These calculated values have been blurred a little, so none is exact

4H-SiC, complex of gallium at a silicon site and silicon on the carbon site
functional: approximate HSE06
remark: Ga_Si–Si_C can rearrange into a lower defect
binding energy (attraction positive) for Ga_Si(-1) + Si_C(0) → Ga_Si–Si_C(-1): -0.38 eV

monoclinic HfO2 (P21/c), Ta on the Hf sublattice immediately neighbouring the Si-on-Hf substitution
functional: approximate HSE06
charge transition level (0/-1) below the conduction band minimum: 0.55 eV